Estimates, from a fitted model

# ML-estimated formation enthalpy per atom [eV/atom]; ML-estimated melting point [kelvins]
Te2S = 0.01, 636
NiRh5 = 0.00, 1860
PbLi4S3 = -1.19, 1252
YbFe2 = -0.09, 1359
Cd2K3Cl7 = -1.83, 754
YO13 (No. 226) = -0.47, 438
BiO0.19Se0.81I = -0.44, 783
Ge0.8Ir0.2 = -0.21, 1160
TmNaF4 = -3.99, 1177
IrTi2 (No. 227) = -0.67, 2034
ZnRbI3 = -1.16, 652
FeAg = 0.25, 1327
Eu6Tb2B6S3O24 = -2.97, 1461
cobalt sesquisulfide = -0.53, 1317
Br7N = 0.15, 288
Sr2MnMoS6 = -1.42, 1338